{"compound": "rhombohedral NbNi₃Te₂S₃", "space_group": "R3m", "system": "neutral tellurium vacancy, Te-rich growth conditions", "method": "ML-r²SCAN+rVV10", "formation enthalpy [eV]": 1.85}
{"compound": "cubic ordered Hg₀.₁₂₅Cd₀.₈₇₅Se", "space_group": "F4̄3m", "system": "selenium-on-mercury antisite defect, in the growth limit that most favours this defect", "method": "ML-r²SCAN+rVV10 with HSE06 band edges", "remark": "further charges may be stable", "defect formation energy at mid-gap [eV]": 1.42}
{"compound": "orthorhombic Cs₅SnP₃", "space_group": "Pnma", "system": "phosphorus-site oxygen", "method": "ML-DFT-HSE06", "remark": "further charges may be stable", "charge-state transition level (0/-1) referenced to the VBM [eV]": 1.18}
{"compound": "orthorhombic Mg₃Ge₃V₂O₁₂", "space_group": "I2₁2₁2₁", "method": "ML-r²SCAN+U", "incompressibility [GPa]": 173}
{"compound": "hexagonal LuPt₃N₃", "space_group": "P6₃/mmc", "method": "an ML model of an optimally tuned hybrid with spin-orbit coupling", "predicted band gap E_g [eV]": 0.60}
{"compound": "TlCrS2", "space_group": "R-3m", "method": "ML-DFT-HSE06", "ε_inf": 9.6}
{"compound": "KGaAl2SnP4", "space_group": "P63mc", "method": "ML-r²SCAN+rVV10", "predicted band gap E_g [eV]": 1.03}
{"compound": "amorphous Ta₀.₅₉Al₀.₃₁La₀.₁Ox", "method": "ML-DFT-r2SCAN", "remark": "a learned potential made the glass", "total dielectric constant (electronic + ionic)": 15.2}